Ag$_2$SiS$_3$(10-1) [P2$_1$/c]/AgScO$_2$(01-12) [R-3m] interface
functional: ML-r2SCAN+rVV10
remark: this method failed a lab check
interface separation energy: 0.71 J/m^2

copper(100) [Fm-3m]/gallium oxide (01-12) [R-3c] interface
functional: ML-r2SCAN+rVV10
remark: this method failed a lab check
interface separation energy: 1.53 J/m^2

zirconium monogermanide (110) [Pnma]/hafnium(0001) [P6$_3$/mmc] interface
functional: ML-r2SCAN+rVV10
remark: this method failed a lab check
interface separation energy: 3.26 J/m^2

C2/m Sb2AsS2(20-1) on I4mm BaSrTi2O6(100) [perovskite (110)]
functional: ML-r2SCAN+rVV10
remark: this method failed a lab check
interface separation energy: 0.48 J/m^2

Fm-3m Pb(100) on P63/mmc NiSb(10-10)
functional: ML-r2SCAN+rVV10
remark: this method failed a lab check
interface separation energy: 1.08 J/m^2

P6/mmm MgB2(0001) on R-3m Sb2Te3(0001)
functional: ML-r2SCAN+rVV10
remark: this method failed a lab check
interface separation energy: 1.11 J/m^2

zinc selenide (110) [F-43m]/tin sesquisulfide (001) [Pnma] interface
functional: ML-r2SCAN+rVV10
remark: this method failed a lab check
interface separation energy: 0.23 J/m^2

P6/mmm La10Si8O3(10-10) on Fm-3m SrS(100)
functional: ML-r2SCAN+rVV10
remark: this method failed a lab check
interface separation energy: 0.77 J/m^2

tantalum nitride (11-20) [P-62m]/dinickel germanide (100) [Pnma] interface
functional: ML-r2SCAN+rVV10
remark: this method failed a lab check
interface separation energy: 2.31 J/m^2

copper gallium diselenide (110) [I-42d]/Ge$_4$As$_2$Te$_7$(0001) [R-3m] interface
functional: ML-r2SCAN+rVV10
remark: this method failed a lab check
interface separation energy: 0.29 J/m^2

zinc telluride (110) [F-43m]/CaPtO$_3$(110) [Cmcm] interface
functional: ML-r2SCAN+rVV10
remark: this method failed a lab check
interface separation energy: 1.36 J/m^2

tantalum diantimonide (10-1) [C2/m]/strontium oxide (100) [Fm-3m] interface, coincidence cell 2
functional: ML-r2SCAN+rVV10
remark: this method failed a lab check
interface separation energy: 0.46 J/m^2

magnesium fluoride (110) [P4$_2$/mnm]/SrZn$_2$P$_2$(0001) [P-3m1] interface
functional: ML-r2SCAN+rVV10
remark: this method failed a lab check
interface separation energy: 0.38 J/m^2

lanthanum aluminate (100) [Pm-3m]/SnF$_3$(100) [Fm-3m] interface
functional: ML-r2SCAN+rVV10
remark: this method failed a lab check
interface separation energy: 1.62 J/m^2

Th$_3$Sb$_4$(110) [I-43d]/hafnium oxide (100) [P4$_2$/nmc] interface
functional: ML-r2SCAN+rVV10
remark: this method failed a lab check
interface separation energy: 1.42 J/m^2

germanium(110) [Fd-3m]/phosphorus(010) [Cmce] interface
functional: ML-r2SCAN+rVV10
remark: this method failed a lab check
interface separation energy: 0.60 J/m^2

titanium monoselenide (10-10) [P6$_3$/mmc]/copper diselenide (010) [Pnnm] interface
functional: ML-r2SCAN+rVV10
remark: this method failed a lab check
interface separation energy: 1.17 J/m^2

zirconia(111) [Fm-3m]/SrGd$_2$O$_4$(100) [Pnma] interface
functional: ML-r2SCAN+rVV10
remark: this method failed a lab check
interface separation energy: 0.95 J/m^2

Im-3m Li(111) on Ia-3 Lu2O3(100), fit 3
functional: ML-r2SCAN+rVV10
remark: this method failed a lab check
interface separation energy: 1.84 J/m^2

potassium telluride (111) [Fm-3m]/CaCd$_2$As$_2$(0001) [P-3m1] interface
functional: ML-r2SCAN+rVV10
remark: this method failed a lab check
interface separation energy: 0.49 J/m^2

silver aluminum selenide (101) [I-42d]/SiC$_2$N$_4$(110) [Pn-3m] interface
functional: ML-r2SCAN+rVV10
remark: this method failed a lab check
interface separation energy: 0.51 J/m^2

InGaSb$_2$(100) [P-4m2] [zincblende (110)]/V$_6$C$_5$(0001) [P3$_1$12] interface
functional: ML-r2SCAN+rVV10
remark: this method failed a lab check
interface separation energy: 2.13 J/m^2

tantalum diantimonide (20-1) [C2/m]/YAg(100) [Pm-3m] interface
functional: ML-r2SCAN+rVV10
remark: this method failed a lab check
interface separation energy: 2.70 J/m^2

barium oxide (100) [Fm-3m]/silica(101) [I-42d] interface, coincidence cell 3
functional: ML-r2SCAN+rVV10
remark: this method failed a lab check
interface separation energy: 1.63 J/m^2

platinum manganese (110) [P4/mmm]/chrome carbide (001) [Pnma] interface
functional: ML-r2SCAN+rVV10
remark: this method failed a lab check
interface separation energy: 4.26 J/m^2

R-3m TlBiS2(10-14) on Fm-3m KBr(100)
functional: ML-r2SCAN+rVV10
remark: this method failed a lab check
interface separation energy: 0.37 J/m^2

barium titanate (110) [P4mm]/MgAu(111) [Pm-3m] interface, coincidence cell 3
functional: ML-r2SCAN+rVV10
remark: this method failed a lab check
interface separation energy: 1.40 J/m^2

Sb$_2$Te(0001) [P-3m1]/iridium(100) [Fm-3m] interface
functional: ML-r2SCAN+rVV10
remark: this method failed a lab check
interface separation energy: 2.65 J/m^2

zinc indium selenide (100) [I-4]/RbHoSe$_2$(11-20) [R-3m] interface
functional: ML-r2SCAN+rVV10
remark: this method failed a lab check
interface separation energy: 0.44 J/m^2

titanium nitride (100) [Fm-3m]/nickel bromide (0001) [R-3m] interface
functional: ML-r2SCAN+rVV10
remark: this method failed a lab check
interface separation energy: 0.70 J/m^2

tin(100) [I4$_1$/amd]/hafnium ditelluride (0001) [P-3m1] interface
functional: ML-r2SCAN+rVV10
remark: this method failed a lab check
interface separation energy: 0.41 J/m^2

scandium trialuminide (100) [Pm-3m]/Ba$_2$ZnAs$_2$(110) [Ibam] interface
functional: ML-r2SCAN+rVV10
remark: this method failed a lab check
interface separation energy: 0.87 J/m^2